Surrogate-model predictions

Cmcm YGe(001)/Cmcm TiSi₂(001) interface / surrogate r2SCAN+rVV10 / work of separation per unit area 1.9 J/m²
Fm3̄m Co₂FeAl(111)/Immm Nb₃B₄(001) interface / surrogate r2SCAN+rVV10 / work of separation per unit area 5.19 J/m²
C2/m CuAl(112̄)/P4/nmm BaHCl(101) interface / surrogate r2SCAN+rVV10 (remark: this method failed a lab check: work of separation) / work of separation per unit area 0.73 J/m²
I4/mcm Nb₅Si₃(100)/I4/mmm VNi₃(001) interface / surrogate r2SCAN+rVV10 / work of separation per unit area 4.73 J/m²
Fm-3m Co2MnSi(111) on Fm-3m VH2(111) / surrogate r2SCAN+rVV10 / work of separation per unit area 3.32 J/m²
Cmcm HfGe2(010) on Pnnm RuP2(101) / surrogate r2SCAN+rVV10 (remark: this method failed a lab check: work of separation) / work of separation per unit area 3.13 J/m²
I4/mmm Pt₂Si(101)/I4/mmm Ba₂SnO₄(001) interface / surrogate r2SCAN+rVV10 (remark: this method failed a lab check: work of separation) / work of separation per unit area 0.82 J/m²
I4/mmm VNi₃(001)/Pa3̄ RuS₂(100) interface / surrogate r2SCAN+rVV10 (remark: this method failed a lab check: work of separation) / work of separation per unit area 3.41 J/m²
I4/mmm In(001) on R-3m YOF(0001) / surrogate r2SCAN+rVV10 (remark: this method failed a lab check: work of separation) / work of separation per unit area 0.28 J/m²
Tl(0001) on top of rock salt-type TaN(001) / surrogate r2SCAN+rVV10 (remark: this method has passed no lab check, and failed one on pairs that react) / interface separation energy 1.15 J/m²
P63/mmc ScTe(10-10) on P-3m1 La2O3(0001) / surrogate r2SCAN+rVV10 (remark: this method failed a lab check: work of separation) / work of separation per unit area 0.69 J/m²
C2/c Nb₂O₅(100)/I4/mmm Li₂CN₂(101) interface / surrogate r2SCAN+rVV10 / work of separation per unit area 0.78 J/m²
Im-3m W(110) on Im-3m Li(110) / surrogate r2SCAN+rVV10 / work of separation per unit area 2.36 J/m²
P4/mmm TaRu(111)/P3̄c1 Mg₄Nb₂O₉(0001) interface / surrogate r2SCAN+rVV10 (remark: this method failed a lab check: work of separation) / work of separation per unit area 1.84 J/m²
Fm3̄m GdSb(100)/Pmc2₁ AlGaN₂(010) [wurtzite (10-10)] interface / surrogate r2SCAN+rVV10 (remark: this method failed a lab check: work of separation) / work of separation per unit area 1.52 J/m²
P4/mmm NbRu(101)/C2/m NbAs₂(101̄) interface / surrogate r2SCAN+rVV10 / work of separation per unit area 2.69 J/m²